# Neural-network predictions for real and hypothetical materials (not simulated directly)

crystal, space group, method, ΔH_f [eV/atom]
LaAu2ZnMn2, P-3m1, ML-r²SCAN, -0.5
Ti3Th2B6, Cmmm, ML-PBEsol, -0.7